# ML estimates for real and hypothetical materials

ML-r²SCAN and r²SCAN+rVV10 run on Ge3TeS2 (P3m1) finished: static relative permittivity = 85
ML-DFT-r2SCAN run on RhIrPt (P3m1) finished: formation energy = 0.02 eV/atom
ML-DFT-r2SCAN run on Co3Ga (P4/mmm), Co and Ga on each other's sites, charge: 0 finished: ΔE for site exchange of a nearby atom pair = 0.22 eV
ML-DFT-r2SCAN run on amorphous Ba50Si28Sc12Zr10 oxide (remark: a learned potential made the glass) finished: DC dielectric constant = 13.5
ML-r²SCAN+rVV10, quasi-harmonic to first order run on Nb2FeCo5Sb6P3 (P-62m) finished: mean linear thermal expansion coefficient at 300 K from r2SCAN = 10.0 ×10⁻⁶ K⁻¹
ML-r²SCAN+rVV10 run on As(0001) contact to monolayer WSi2N4 finished: unrelaxed work of adhesion = 0.27 J m⁻²
ML-DFT-r2SCAN run on Al4Si3O12 (P21212) finished: bulk modulus B = 172 GPa
ML-r²SCAN+rVV10 with HSE06 band edges run on orthorhombic Y3Ge5(010) deposited on tetragonal Sr4As2O(101) (remark: this method failed a lab check) finished: φ_Bn = 0.71 eV
ML-DFT-r2SCAN run on AgYCl4 (P2/c), (100) surface finished: γ_surf = 0.13 J m⁻²
ML-DD-RSH-CAM run on Mg4SnO5 (C2), O_Mg center (remark: further charges may be stable) finished: trap level E_t − E_v (0/−) = 1.02 eV
ML-r²SCAN+rVV10 run on H16C20OF16 (P1) finished: modulus of elasticity in shear = 5.2 GPa
ML-DFT-r2SCAN run on Mg6Si3BSb4P5 (P21/c), neutral Si vacancy, Si-rich finished: formation energy = 1.71 eV
ML-DFT-HSE06 run on B7AsP6 (C222) finished: clamped-ion dielectric permittivity ε(∞) = 8.4
ML-BEEF-vdW, on RPBE's structures run on PbRu2O6 (P-421m), (201) surface finished: E_ads(H) from BEEF-vdW = -1.16 eV
ML-r²SCAN+rVV10 with HSE06 band edges run on Bi(0001) in contact with ZrO2(110) (polar orthorhombic hafnia structure) finished: φ_Bn = 2.56 eV
ML-DFT-HSE06 run on Sr3Ta6V6C2O37 (R-3m), (0001) face, from the bulk band edges finished: VBM depth below vacuum = 7.62 eV